These notes report only estimates from a machine-learned model of what the named methods would give, not calculations or measurements. Some random noise has been added.

Here the total cluster binding energy for the dopant-decorated vacancy BeC3V in germanium (remark: all defects neutral) is given by surrogate HSE06 as 1.2 eV.
Surrogate r2SCAN puts the separation energy per unit area (after relaxation, impurity kept on the side that minimizes the energy) for N-ended TaN(0001) (tungsten carbide structure) covered first with 0.19 ML of F and then with Cu(001) (remark: not checked against measurements) at 1.73 J/m².
The dopant segregation energy for one Sb atom in place of a host Ge atom where HfSi (FeB type) meets Ge(110) (remark: an idealized interface), according to surrogate r2SCAN, is -1.60 eV.
Our surrogate HSE06 estimate of the defect binding energy (pair and separate parts all uncharged, positive means bound) for one P atom in place of a host Sr atom immediately neighbouring the Pt interstitial in SrTiO3 is 2.89 eV.
System: the W(110)/rock salt-type NaF(001) interface with 9.6 atoms/nm² of F (remark: this method failed a lab check: a work of adhesion's change between two substrates); functional: surrogate r2SCAN+rVV10; relaxed separation work: about 0.6 J/m2.
Result for one Sb atom in place of a host Si atom and the V_Si defect side by side in SiC (P63mc), surrogate HSE06 level, defect binding energy (pair and separate parts all uncharged, positive means bound): about 2.3 eV.
Estimated solute segregation energy (energy with the dopant at its preferred interface site less that with it in the semiconductor) for the Pd_i defect at the Ge(001) face beneath a layer of Nb (remark: an idealized interface) (surrogate r2SCAN): -1.9 eV.
In the surrogate r2SCAN description of the Tl/Ge(001) heterointerface hosting one Li atom in an interstitial position (remark: an idealized interface), the interface segregation energy (lowest-energy interface site minus semiconductor bulk site) is about -0.5 eV.
Method: surrogate r2SCAN; property: bulk-to-interface segregation energy; structure: one As atom in place of a host Si atom at the junction of ScP and Si(001) (remark: an idealized interface); value: 0.3 eV.
